Machine-learning estimates, not calculations

We ran estimated HSE06 on a vacancy of Zr next to interstitial K in HfZrO4 [Pc] (an ordered alloy) and found that its binding energy (positive if they attract) (v_Zr(-4) + K_i(+1) → v_Zr–K_i(-3)) is 2.65 eV. When the Ga_Mo-La_Mo complex in molybdenite (MoS2) [P63/mmc] is calculated with ML-HSE06, the binding energy of the pair in charge state -1 is 1.11 eV.